| Compound | Space group | System | Functional | Remark | Result |
|---|---|---|---|---|---|
| YScO3/Sr0.5Pb0.5Sn0.5Ge0.5O3 heterojunction, strained to Ba0.5Pb0.5Zr0.5Ti0.5O3 (001) | - | - | an ML model of a dielectric-dependent hybrid with spin–orbit coupling | this method failed a lab check | valence band offset (first layer relative to the second layer) -0.3 eV |
| ordered Al0.25Ga0.75P4 | Fddd | - | ML-r²SCAN | without LO-TO splitting | maximum zone-center phonon frequency (no LO-TO splitting) 481 cm-1 |
| Ca2LaAlSi2O9 | C2/c | - | ML-r²SCAN | - | shear modulus 66 GPa |
| KTaxNb1−xO3 (x = 0.75)/KTaxSb1−xO3 (x = 0.5) heterojunction, strained to Sr0.5Ca0.5Zr0.25Ti0.75O3 (001) | - | - | an ML model of a dielectric-dependent hybrid with spin–orbit coupling | this method failed a lab check | valence band offset (first layer relative to the second layer) 0.5 eV |
| Li3AlSi2 | I4_1/a | (100)-oriented surface | ML-r2SCAN+rVV10 | - | E_surf 0.8 J/m2 |
| MgCdGe2P4 | I-4 | erbium atom occupying a magnesium lattice site (Er_Mg) | an ML model of the study of a defect (r2SCAN, against HSE06's band edges, with one trapped carrier's self-interaction removed) | further charges may be stable | formation energy of the defect with the Fermi level at mid-gap, under growth conditions that favour it 1.7 eV |
| Zn4Cd2Te2SeS3 | Cmc2_1 | (221)-oriented surface | an ML model of the study of adsorption in HSE06+D4 (starting from r2SCAN+rVV10's structures) | - | adsorption energy of oxygen from HSE06 with the D4 dispersion correction 2.0 eV |
| Ti0.6Al0.4O1.54N0.17–4H-SiC interface | - | - | ML-r2SCAN with hybrid band edges | a learned potential made the glass; this method failed a lab check | conduction band offset (insulator relative to the semiconductor) -0.3 eV |